Estimates, from a fitted model

As discussed, the ML-estimated electron affinity of the titanium iridium sulfide Ti1.015Ir0.8S1.2 is 4.37 electron volts.